crystal; space group; functional; static relative permittivity
orthorhombic Rb₂NiO₂; #36; ML-r2SCAN+U; 7.8
monoclinic Sc₂Si₂S₇; #12; ML-r2SCAN; 10.7